Within ML-r2SCAN+rVV10, C8H6BrN3O2 (P-1) is found to have a CBM effective mass of 6.3 m₀.